| Formula | Symmetry | Method | Remark | Result |
|---|---|---|---|---|
| monoclinic CdP2O6 (3 1 -1) surface | C2/m | ML-RPBE | - | adsorption energy of O by RPBE 3.42 eV |
| orthorhombic Zr2NbC3 | Fddd | ML-r²SCAN, quasi-harmonic to first order | - | mean linear thermal expansion at 300 K by r2SCAN 6.1 10⁻⁶/K |
| amorphous Sc52Zr48 oxide | - | ML-r²SCAN+rVV10 | a learned potential made the glass | formation energy -3.73 eV/atom |
| WMoTe2S2 | Pmn21 | ML-r²SCAN+rVV10 | - | plasma frequency 0.68 eV |